ML estimates for materials that may not exist.

Calculations on monoclinic MgAg2F4 (C2/m, monoclinic) with ML-r2SCAN yield a hole mass of 5.9 m_e. Calculations on monoclinic SrY2F8 (C2/m, monoclinic) with ML-DD-RSH-CAM with spin-orbit coupling yield an estimated band gap of 11.26 eV. Calculations on the ScRh3(111) [Pm-3m]/BaF2(110) [Fm-3m] interface, fit 3 with ML-r2SCAN+rVV10 with HSE06 band edges (remark: this method failed a lab check) yield an electron barrier of 2.26 eV. Calculations on melt-quenched amorphous germanium-arsenic-selenium-sulfur (11 at.% Ge, 8 at.% As, 15 at.% Se and 66 at.% S) with ML-r2SCAN+D3 (remark: a learned potential made the glass) yield a formation energy of -0.05 eV/atom. With ML-r2SCAN+rVV10, we obtain for melt-quenched amorphous silicon-arsenic-antimony-selenium (36 at.% Si, 6 at.% As, 10 at.% Sb and 48 at.% Se) (remark: a learned potential made the glass) a Young's modulus of 23.6 GPa. With ML-r2SCAN+rVV10, we obtain for tetragonal MnIn4CuSe7S (I4/mcm, tetragonal) a shear modulus of 17.0 GPa. Calculations on monoclinic Mg4Cd4Hg6Te11Se3 (P2_1, monoclinic) (temperature: 300) with ML-r2SCAN yield a mean lattice thermal conductivity with one isotope of each element at 300 K by the Boltzmann equation in r2SCAN of 0.52 W/(m K). With an ML model of a learned potential, we obtain for amorphous Ge77Mg23 oxide a density of 3.39 g/cm³. With ML-r2SCAN, we obtain for the Ru host with K solute at T = 700 K a free energy of segregation to grain boundaries of -1.71 eV. With ML-HSE06, we obtain for triclinic MgNbO4(001) (P-1, triclinic) (from the bulk band edges) an ionization potential of 8.73 eV. Calculations on orthorhombic RbNaCaI4 (Pnma, orthorhombic) with ML-r2SCAN yield an estimated band gap of 4.34 eV. Calculations on amorphous UBeO4 on SiGe3 with ML-r2SCAN with hybrid band edges (remark: a learned potential made the glass; this method failed a lab check) yield an electron barrier of 1.17 eV. Calculations on orthorhombic NpBr2Cl2 (Cmmm, orthorhombic) with ML-DD-r2SCANH with spin-orbit coupling yield an estimated band gap of 3.34 eV. With ML-r2SCAN+rVV10 with HSE06 band edges, we obtain for the V2AlC(0001) [P6_3/mmc]/Mg2NF(001) [I4_1/amd] interface (remark: this method failed a lab check) an electron barrier of 1.04 eV. With ML-r2SCAN+rVV10, we obtain for melt-quenched amorphous Al21.4Ta10.9Zr2.8O64.9 (remark: a learned potential made the glass) a Young's modulus of 130 GPa. With ML-r2SCAN+rVV10, we obtain for melt-quenched amorphous Zn19.5Al10Sn7.5Zr4.6O58.5 (remark: a learned potential made the glass) a formation energy of -2.29 eV/atom.